Surrogate-model predictions

Crystal, Functional, Remark, Work of separation [J/m²]
P-62m TaN(11-20) on Fd-3m Si(100), estimated r²SCAN+rVV10, this method failed a lab check: work of separation, 2.27
SrTl(110)/calcium fluoride (110) junction, estimated r²SCAN+rVV10, this method failed a lab check: work of separation, 1.23
NaMgAs(001)/NbRuSb(100) junction, estimated r²SCAN+rVV10, -, 1.11
Mo3Ge(111)/magnesium bromide (0001) junction, estimated r²SCAN+rVV10, this method failed a lab check: work of separation, 0.55